Estimated by a model fitted to DFT

1. monoclinic HfO2, Mg on the Hf sublattice next to Li substituting for Hf: surrogate HSE06 charge-conserving binding energy for Li_Hf(0) + Mg_Hf(0) → Li_Hf–Mg_Hf(0) 1.12 eV
2. wurtzite GaN in P63mc, one H atom in an interstitial position with an extra Mn atom between lattice sites as its nearest neighbour: estimated HSE06 binding energy (positive if they attract) (between neutral defects) 1.34 eV
3. w-AlN, Fe at a site normally held by Al and one Fe atom in place of a host Al atom side by side: ML-HSE06 stabilization energy of the pair in Fe_Al(-1) + Fe_Al(-1) → Fe_Al–Fe_Al(-2) -0.31 eV
4. c-Si, C_Si-P_Si pair: surrogate HSE06 binding energy of the -1 complex 0.17 eV